Estimates, from a fitted model

compound | ML-estimated electrical resistivity [μΩ·cm]
Nd2InGa2 intermetallic: 103
ordered ZrSi1.5Ge0.5: 38.5
neodymium aluminum silicide NdAl1.4Si0.6: 65
CaBi5 intermetallic [Imma, no. 74]: 63
Eu2Ge3N [P63/mmc, no. 194]: 223
Pr12InNi6 intermetallic [Im-3, no. 204]: 200
Ir2Sn8Te [P42/mnm]: 100
Ge2LaS [P63/mmc, no. 194]: 58